Output of a DFT surrogate for real and hypothetical materials (not calculations).

Ag₆Se₂S (C2/c), temperature: 300 by ML-r2SCAN+rVV10 -> directionally averaged lattice thermal conductivity κl at 300 K for a monoisotopic composition (Peierls–Boltzmann equation, r2SCAN) 0.37 W/m-K
ordered BeTe₀.₅S₀.₅ (I4̄2d), temperature: 300 by ML-r2SCAN+rVV10 -> directionally averaged lattice thermal conductivity κl at 300 K for a monoisotopic composition (Peierls–Boltzmann equation, r2SCAN) 44 W/m-K
Mg5In2Ga4O8(PO4)4 (C2/m), at 300 K by ML-r²SCAN -> lattice thermal conductivity without isotope scattering 4.2 W/m-K
CsRbKAuPb₃Sn (Pc), temperature: 300 by ML-r²SCAN -> directionally averaged lattice thermal conductivity κl at 300 K for a monoisotopic composition (Peierls–Boltzmann equation, r2SCAN) 0.256 W/m-K
layered perovskite Rb₂NiF₄, at 300 K by ML-r2SCAN+U -> lattice thermal conductivity without isotope scattering 2.96 W/m-K
BeZnSiSe₂O₂ (Pmmm), at 300 K by ML-r²SCAN -> lattice thermal conductivity without isotope scattering 10.7 W/m-K
Cd32Te21Se3S8 (P-1), temperature: 300 by ML-r2SCAN+rVV10 -> directionally averaged lattice thermal conductivity κl at 300 K for a monoisotopic composition (Peierls–Boltzmann equation, r2SCAN) 1.49 W/m-K
InAl2F9 (P321), at 300 K by ML-r²SCAN -> lattice thermal conductivity without isotope scattering 4.3 W/m-K